At the ML-DFT-r2SCAN level, the (103) face of Hf6TaZn2B6Pd15 (#107) shows a r²SCAN ΔE_ads(H) of -0.8 eV. According to ML-RPBE, the (100) face of intermetallic Co24Ni5 (#217) has an energy of nitrogen adsorption with the revised Perdew–Burke–Ernzerhof (RPBE) functional of -0.2 eV. At the ML-RPBE level, the (01-12) face of intermetallic Sc4Co2PdZn (#166) shows an energy of hydrogen adsorption with the revised Perdew–Burke–Ernzerhof (RPBE) functional of -0.7 eV. At the ML model of the study of adsorption in HSE06+D4 (starting from r²SCAN's structures) level, the (210) face of intermetallic LiZn3 (#62) shows an E_ads of CO (HSE06+D4) of -0.5 eV. At the ML model of the study of adsorption in HSE06+D4 (starting from r²SCAN+rVV10's structures) level, the (111) face of intermetallic LiNi4Cd (#216) shows an E_ads of CO (HSE06+D4) of -2.5 eV. According to ML-RPBE, the (001) face of SrCuN (strontium copper nitride) (#2) has an energy of hydrogen adsorption with the revised Perdew–Burke–Ernzerhof (RPBE) functional of -0.5 eV. According to ML-DFT-r2SCAN, the (100) face of Fe7Ni8Ge8 (iron nickel germanide) (#216) has a r²SCAN ΔE_ads(H) of -0.5 eV. According to ML-DFT-r2SCAN, the (100) surface of CrPt5 (Amm2) has a H2O adsorption energy (r2SCAN) of -0.7 eV. According to ML-RPBE, the (001) face of intermetallic Ni3Zn2 (#139) has an energy of hydrogen adsorption with the revised Perdew–Burke–Ernzerhof (RPBE) functional of -0.1 eV. According to an ML model of the study of adsorption in HSE06 (starting from r²SCAN's structures), the (10-10) face of intermetallic NbPd3Ga2 (#164) has a HSE06 ΔE_ads(S) of -2.2 eV. At the ML-RPBE level, the (110) surface of PtAuAl2 (P-3m1) shows an energy of nitrogen adsorption with the revised Perdew–Burke–Ernzerhof (RPBE) functional of 0.6 eV. According to ML-RPBE, the (100) face of AlHfTe (aluminum hafnium telluride) (#129) has an energy of hydrogen adsorption with the revised Perdew–Burke–Ernzerhof (RPBE) functional of -0.6 eV. At the ML-BEEF-vdW, on RPBE's structures level, the (121) face of intermetallic CoIr4 (#87) shows an energy of adsorption E_ad of sulfur at the BEEF-vdW level of -2.0 eV. According to an ML model of the study of adsorption in HSE06 (starting from r²SCAN's structures), the (010) face of intermetallic Au2CuGa (#38) has a HSE06 ΔE_ads(H) of 0.1 eV. According to ML-DFT-r2SCAN, the (0001) face of HfTa2Te6 (hafnium tantalum telluride) (#162) has a H2O adsorption energy (r2SCAN) of -0.2 eV. According to an ML model of the study of adsorption in HSE06+D4 (starting from r²SCAN+rVV10's structures), the (012) face of NiAu3Si4 (nickel gold silicide) (#11) has a ΔE_S* (HSE06+D4) of -1.2 eV. According to an ML model of the study of adsorption in HSE06+D4 (starting from r²SCAN's structures), the (111) face of Hf3TiGaSi3 (hafnium titanium gallium silicide) (#6) has a ΔE_H* (HSE06+D4) of -0.7 eV. At the ML-BEEF-vdW, on RPBE's structures level, the (10-10) surface of Sc3Cr2B12Mo4 (P63mc) shows an energy of adsorption E_ad of oxygen at the BEEF-vdW level of -2.3 eV. According to ML-RPBE, the (01-12) surface of CaAg9Bi2 (R-3m) has an energy of hydrogen adsorption with the revised Perdew–Burke–Ernzerhof (RPBE) functional of 0.0 eV. At the ML model of the study of adsorption in HSE06 (starting from r²SCAN+rVV10's structures) level, the (11-22) face of Cu17GeSb4 (#182) shows a CO adsorption energy (HSE06) of -0.8 eV. According to ML-RPBE, the (001) surface of Cr3ReMg8 (C2/m) has an energy of oxygen adsorption with the revised Perdew–Burke–Ernzerhof (RPBE) functional of -1.6 eV. According to ML-RPBE, the (110) face of Ba2BiGaO6 (barium bismuth gallium oxide) (#225) has an energy of oxygen adsorption with the revised Perdew–Burke–Ernzerhof (RPBE) functional of 2.6 eV. According to an ML model of the study of adsorption in HSE06+D4 (starting from r²SCAN+rVV10's structures), the (110) face of intermetallic MnW3 (#225) has an E_ads of CO (HSE06+D4) of -2.5 eV. At the ML model of the study of adsorption in HSE06+D4 (starting from r²SCAN's structures) level, the (011) surface of BaHg2O3 (Immm) shows a ΔE_H* (HSE06+D4) of -0.8 eV. At the ML model of the study of adsorption in HSE06 (starting from r²SCAN's structures) level, the (10-12) face of Sn2PuO3 (tin plutonium oxide) (#164) shows an OH adsorption energy (HSE06) of -0.2 eV. At the ML model of the study of adsorption in HSE06 (starting from r²SCAN's structures) level, the (112) face of Pd5AlP (palladium aluminum phosphide) (#123) shows a HSE06 ΔE_ads(H) of -0.7 eV. At the ML-DFT-r2SCAN level, the (100) face of intermetallic Sc2Ir5Ru (#65) shows a r²SCAN ΔE_ads(H) of -1.0 eV. According to ML-BEEF-vdW, on RPBE's structures, the (101) face of intermetallic V6CrRu (#65) has an E_ads of COOH (BEEF-vdW) of -2.3 eV. At the ML model of the study of adsorption in HSE06+D4 (starting from r²SCAN's structures) level, the (0001) face of intermetallic TiCu (#166) shows an E_ads of CO (HSE06+D4) of -2.5 eV. At the ML model of the study of adsorption in HSE06+D4 (starting from r²SCAN's structures) level, the (010) surface of MgHg2Se3 (Cc) shows a ΔE_H* (HSE06+D4) of 0.9 eV. According to an ML model of the study of adsorption in HSE06+D4 (starting from r²SCAN's structures), the (103) face of scandium pyrogermanate (#96) has an E_ads of OH (HSE06+D4) of 0.7 eV. According to ML-RPBE, the (112) face of SrCd2ZnTe4 (strontium cadmium zinc telluride) (#115) has an energy of carbon adsorption with the revised Perdew–Burke–Ernzerhof (RPBE) functional of 4.8 eV.